Surrogate-model predictions

formula & space group & case & method & remark & result \\
\hline
4H-SiC & - & one Cl atom in an interstitial position adjacent to one Ni atom in place of a host C atom & ML-predicted HSE06 & shallow levels aren't counted & location of ε(+1/0) above the valence band edge 1.52 eV \\
wurtzite GaN & P63mc & C on N's site next to Na on Ga's site & surrogate HSE06 & shallow levels aren't counted & -1/-2 level, VBM-referenced 1.43 eV \\
wurtzite ZnO & - & Ge on Zn's site next to interstitial H & ML-HSE06 & shallow levels aren't counted & location of ε(+3/+1) above the valence band edge 1.65 eV \\
zinc-blende GaAs & F-43m & Se occupying one As site directly beside the Li-on-Ga substitution & ML-estimated HSE06 & shallow levels aren't counted & transition level above valence band (0/-1) 0.04 eV \\
zinc-blende ZnSe & F-43m & Fe occupying one Zn site as a nearest neighbour of an interstitial Mn atom & ML-estimated HSE06 & shallow levels aren't counted & +2/+1 charge-state transition energy above the VBM 0.62 eV \\
bixbyite Sc2O3 & - & V_Sc vacancy beside a Fe_Sc substitution & ML-HSE06 & shallow levels aren't counted & position of the -2/-3 level above the VBM 1.96 eV \\
monoclinic HfO2 & - & interstitial Be next to interstitial Cu & ML-HSE06 & shallow levels aren't counted & transition level above valence band (+1/-1) 4.83 eV \\
cubic Y2O3 & Ia-3 & C_O-Fe_i pair & ML-estimated HSE06 & shallow levels aren't counted & (0/-1) level measured from the valence band maximum 3.95 eV \\
diamond cubic Si & - & nearest-neighbor pair of Te in place of one Si atom and a F_Si substitution & surrogate HSE06 & shallow levels aren't counted & thermodynamic 0/-1 level above the valence band 1.05 eV \\
rutile TiO2 & - & Mg on Ti's site next to Zr on Ti's site & ML-predicted HSE06 & shallow levels aren't counted & transition level above valence band (0/-2) 0.46 eV \\
zinc-blende AlAs & - & interstitial Mn atom with one Li atom in an interstitial position as its nearest neighbour & ML-predicted HSE06 & shallow levels aren't counted & location of ε(+1/0) above the valence band edge 2.01 eV \\
h-BN & P63/mmc & Al_B-Co_i complex & estimated HSE06 & shallow levels aren't counted & ε(0/-1) referenced to the valence band edge 4.25 eV \\
monoclinic ZrO2 & - & boron substituting for zirconium paired with a hafnium atom occupying a zirconium site & surrogate HSE06 & shallow levels aren't counted & transition level above valence band (+1/0) 0.69 eV \\
α-Al2O3 & - & In replacing an Al atom beside a Fe atom occupying an Al site & estimated HSE06 & shallow levels aren't counted & thermodynamic charge transition level (-2/-3) from the valence band 8.03 eV \\
HfSiO4 & I41/amd & aluminum on the silicon site paired with tantalum in place of one hafnium atom & ML-HSE06 & shallow levels aren't counted & transition level for -1/-2 relative to the VBM 6.18 eV \\
2H-WS2 & - & F on S's site next to Mo on W's site & estimated HSE06 & shallow levels aren't counted & transition level above valence band (0/-1) 1.34 eV \\
diamond & - & nearest-neighbor pair of a N interstitial and Mg substituting for C & ML-predicted HSE06 & shallow levels aren't counted & +1/0 charge-state transition energy above the VBM 1.66 eV \\
tetragonal SrTiO3 & I4/mcm & Ga on Ti's site next to P on Sr's site & surrogate HSE06 & shallow levels aren't counted & transition level above valence band (0/-2) 3.15 eV \\
rutile SnO2 & - & Te replacing an O atom next to W substituting for Sn & ML-predicted HSE06 & shallow levels aren't counted & +4/+2 level relative to the VBM 0.53 eV \\
β-Si3N4 & - & first-neighbour pair formed by one Hf atom in place of a host Si atom and substitutional As on the Si site & estimated HSE06 & shallow levels aren't counted & E(-1/-2) − E_VBM 4.88 eV \\
HfZrO4 & Pc & nearest-neighbour pair of one Be atom in place of a host Zr atom and one O atom in an interstitial position, an ordered alloy & estimated HSE06 & shallow levels aren't counted & transition level above valence band (0/-2) 1.82 eV \\
zinc-blende CdTe & F-43m & interstitial Ni next to an extra, interstitial Ni atom & surrogate HSE06 & shallow levels aren't counted & ε(+2/+1) above the valence band maximum 0.47 eV \\
zinc-blende InP & - & Zn on the In sublattice directly beside Li at a site normally held by In & ML-predicted HSE06 & shallow levels aren't counted & thermodynamic charge transition level (-2/-3) from the valence band 0.85 eV \\
bulk 2H-WSe2 & - & complex of one O atom in an interstitial position and As substituting for Se at nearest-neighbour separation & ML-predicted HSE06 & shallow levels aren't counted & thermodynamic 0/-1 level above the valence band 0.34 eV \\
crystalline InGaZnO4, with Ga and Zn ordered in rows & - & Sr in place of one In atom next to a W_Zn substitution & ML-predicted HSE06 & shallow levels aren't counted & position of the +1/0 level above the VBM 2.96 eV \\
α-quartz SiO2 & - & Na-on-Si substitution and the F_i defect side by side & surrogate HSE06 & shallow levels aren't counted & transition level above valence band (-1/-2) 3.08 eV \\
bixbyite In2O3 & - & Ca_In-Zn_In pair & ML-HSE06 & shallow levels aren't counted & ε(+1/0) above the valence band maximum 0.61 eV \\
zinc-blende GaP & F-43m & Mn replacing a Ga atom next to a N atom occupying a P site & ML-predicted HSE06 & shallow levels aren't counted & transition level for -1/-2 relative to the VBM 2.11 eV \\
CuAu-I ordered InGaAs2 & P-4m2 & nearest-neighbour configuration of W at a site normally held by In and the Be-on-In substitution, an ordered alloy & surrogate HSE06 & shallow levels aren't counted & E(+1/0) − E_VBM 0.5 eV \\
hexagonal La2O3 & - & Fe_La-W_La pair & estimated HSE06 & shallow levels aren't counted & transition level above valence band (0/-1) 4.31 eV \\
diamond-cubic Ge & - & As on Ge's site next to interstitial Li & ML-estimated HSE06 & shallow levels aren't counted & transition level above valence band (+2/0) 0.56 eV \\
wurtzite AlN & - & nearest-neighbour pair of Sc at a site normally held by Al and substitutional Ca on the Al site & estimated HSE06 & shallow levels aren't counted & ε(0/-1) referenced to the valence band edge 1.08 eV \\